1. In10Cu6Sn3O (C2/m): ML-r²SCAN worst-axis resistivity scaling figure of merit ρ0 × λ 20.6 ×10⁻¹⁶ Ω m²